ML estimates for known or invented materials (not first-principles results)

| Compound | Symmetry | System | Functional | Remark | Result |
|---|---|---|---|---|---|
| PbZrO3/La0.5Bi0.5InO3 on SrTiO3(001) | - | - | an ML model of a dielectric-dependent hybrid+SOC | this method failed a lab check | valence band offset ΔE$_v$ (positive if lower in La$_{0.5}$Bi$_{0.5}$InO$_3$) 0.1 eV |
| TaMoIr6 | P-6m2 | (10-10) surface | ML-r²SCAN | - | work function Φ 5.0 eV |